Machine-learning estimates, not calculations

cubic FeSi(100) with a monoclinic Co2Al9(001) overlayer; ML-predicted r2SCAN+rVV10 (remark: this method failed a lab check: work of separation); interfacial work of separation 3.88 J/m²
K(110) on HfGeO4(112) (scheelite structure); ML-predicted r2SCAN+rVV10 (remark: this method failed a lab check: a work of adhesion's change between two substrates); interfacial work of separation 1.37 J/m²
W(110) [Pm-3n] with a cubic Bi2Ru2O7(110) overlayer; ML-predicted r2SCAN+rVV10; interfacial work of separation 5 J/m²
Pnma Ni2Si(100) on P63/mmc Ru(10-10); ML-predicted r2SCAN+rVV10; interfacial work of separation 4.51 J/m²